an ML model of a learned potential gives amorphous Si87La7V6 oxynitride with 38% N a density of 3.01 g/cm³. an ML model of a learned potential gives amorphous silicon titanium oxynitride (Ti/(Si+Ti) = 0.31, N/(N+O) = 0.37) a density of 3.03 g/cm³. an ML model of a learned potential gives amorphous Sb0.76Ge0.16Si0.08 a density of 5.43 g/cm³. an ML model of a learned potential gives amorphous S0.46Sb0.22Si0.18As0.14 a density of 3.16 g/cm³. an ML model of a learned potential gives amorphous Sr52Si48 oxynitride with 8% N a density of 3.66 g/cm³. an ML model of a learned potential predicts that amorphous S0.66Al0.34 has a density of 2.47 g/cm³. an ML model of a learned potential predicts that amorphous silicon aluminum tantalum oxynitride (Al/(Si+Al+Ta) = 0.31, Ta/(Si+Al+Ta) = 0.08, N/(N+O) = 0.17) has a density of 3.02 g/cm³. an ML model of a learned potential predicts that amorphous Se0.78As0.22 has a density of 4.18 g/cm³. an ML model of a learned potential gives amorphous Ta0.6Si0.37Mg0.03O2.27 a density of 5.04 g/cm³. an ML model of a learned potential predicts that amorphous Y50S40Al10 oxide has a density of 4.05 g/cm³. an ML model of a learned potential gives amorphous Si56La38Y6 oxynitride with 27% N a density of 4.49 g/cm³. an ML model of a learned potential predicts that amorphous S0.57As0.28La0.09Ge0.06 has a density of 3.41 g/cm³.